Machine-learning estimates for materials that may not exist.

triclinic FeO16Si4Zn7 (space group P-1, no. 2) (absolute temperature 300 K) was studied in ML-r²SCAN+U, where its isotopically pure lattice thermal conductivity equals 5.5 W m-1 K-1.
Ge2TeS (space group Pmc21) was studied in ML-r²SCAN+rVV10, where its κL (avg., isotopically pure, 300 K, r2SCAN-BTE) equals 1.99 W m-1 K-1.
Within ML-r²SCAN+rVV10, triclinic Br21Fe8I3La8 (space group P1, no. 1) is found to have a κL (avg., isotopically pure, 300 K, r2SCAN-BTE) of 0.59 W m-1 K-1.
Within ML-r²SCAN, orthorhombic S3Sc8Se21Y8 (space group Cmmm, no. 65) (temperature: 300) is found to have a κL (avg., isotopically pure, 300 K, r2SCAN-BTE) of 2.04 W m-1 K-1.